Machine-learning estimates, not calculations

formula	space group	case	theory	migration barrier [eV]
SiC	P6_3mc, no. 186	Si-vacancy-assisted migration of Si-site Ta, 4H, -1 charge state	ML-estimated DFT-r2SCAN	4.38